According to ML-r2SCAN with HSE06's shift, amorphous Ga<sub>21</sub>Ge<sub>14</sub>Te<sub>65</sub> (at.%) (remark: a learned potential made the glass; this method failed a lab check) has an estimated Tauc gap of 0.7 eV. According to ML-r2SCAN with HSE06's shift, amorphous Ga<sub>13</sub>La<sub>6</sub>Sb<sub>81</sub> (at.%) (remark: a learned potential made the glass; this method failed a lab check) has an estimated Tauc gap of 0.5 eV.